Machine-learning estimates, not calculations

SiC in F-43m, Ti migration by the vacancy mechanism, 3C, on Si's site, paired with a vacancy of Si, charge -2 | ML-estimated r2SCAN | rate-limiting migration barrier: 4.14 eV
wurtzite AlN in P63mc, nearest-neighbor pair of Sr in place of one Al atom and Li substituting for Al | ML-predicted HSE06 | binding energy of the pair in charge state +1: 1.75 eV
alpha-Al2O3, Fe on Al's site next to Hf on Al's site | estimated HSE06 | binding energy for E_F pinned at the valence band's top: -0.8 eV
HfO2 in Pca21, S_O–V_O complex in the -2 charge state, polar orthorhombic | estimated r2SCAN | migration enthalpy: 3.19 eV